Estimates, from a fitted model

ML-estimated modulus of compression [GPa]:
intermetallic LaCd2 | 47.6
HgAsS3 | 25.6
TiNbInTa | 141
LaOAs | 87
Ag2CrSe1.6O2.4 | 50
Ho2Cd3Bi2Sb5 | 52
magnesium copper germanide MgCu2Ge2 | 88
ytterbium yttrium oxide YbY3O6 | 148